Properties predicted by machine learning (not first-principles results).

We ran ML-HSE06 on LaAcIn2O6 in P4/mmm and found that its predicted band gap Eg is 3.53 eV.
We ran ML-HSE06 on W12TiIn11O48 in Cmmm, orthorhombic and found that its predicted band gap Eg is 1.33 eV.
When ordered Zn0.5Cd0.5SiAg2Te2S2 in Cc, monoclinic is calculated with ML-HSE06, the predicted band gap Eg is 1.68 eV.
We ran ML-HSE06 on Pd3IrSe8 in R-3m and found that its predicted band gap Eg is 0.00 eV.